We used a machine-learned model to estimate what the named method would give for every value below; these are not calculations or measurements. Some random noise has been added.

The short answer is that the ML-estimated r2SCAN dopant segregation energy for interstitial Al where ScSi (CrB type) meets Ge(110) (remark: an idealized interface) is about -3.15 eV.
With exchange and correlation described by ML-estimated r2SCAN, the solute segregation energy (energy with the dopant at its preferred interface site less that with it in the semiconductor) for an extra Na atom between lattice sites at the plane of contact between HfGe (FeB type) and Si(001) (remark: an idealized interface) is -2.2 eV.
The ML-estimated r2SCAN number for the best-site segregation energy of a single C atom replacing Si at the interface of SiGe(110) with an overlayer of Mo (bcc) (remark: an idealized interface) is -1.4 eV.
The ML-estimated r2SCAN data give the interface segregation energy (referenced to the dopant inside the semiconductor, negative if the best interface site attracts it) for Ge on a host lattice site at the plane of contact between amorphous CaO and Si(001) (remark: an idealized interface; a learned potential made the glass) as 0.4 eV.
The ML-estimated r2SCAN data give the segregation energy (energy change on moving the dopant from inside the semiconductor to its most stable interface site) for As occupying one Si site at the interface of Si(111) with an overlayer of Au (remark: an idealized interface) as -1.06 eV.
ML-estimated r2SCAN segregation energy (dopant energy at the best interface site minus that inside the semiconductor) for the Zr interstitial in the interfacial region of Na/SiGe(110) (remark: an idealized interface): -1.40 eV.
Here the dopant segregation energy for K on Si(001) with one Bi atom in place of a host Si atom at the interface (remark: an idealized interface) is given by ML-estimated r2SCAN as -1.91 eV.
For the segregation energy (energy change on moving the dopant from inside the semiconductor to its most stable interface site) of an interstitial Ta atom at an interface site in the Os (hcp)/Si(110) stack (remark: an idealized interface), ML-estimated r2SCAN yields -2.4 eV.
Going by ML-estimated r2SCAN, the interface segregation energy (referenced to the dopant inside the semiconductor, negative if the best interface site attracts it) for Si on a host lattice site at the interface of Ge(110) with an overlayer of Zr5Si3 (Mn5Si3 type) (remark: an idealized interface) should be about 0.2 eV.
For the bulk-to-interface segregation energy for the Sc interstitial at an interface site in the FeGe/Ge(001) stack (remark: an idealized interface), the ML-estimated r2SCAN value is -2.2 eV.
